# Properties predicted by machine learning for known or invented materials (not first-principles results)

N<sub>O</sub> in Ba1 O1 [Fm-3m] was studied in ML-r²SCAN with HSE06 band edges (remark: further charges may be stable), where its transition level above valence band (0/-1) equals 2.18 eV.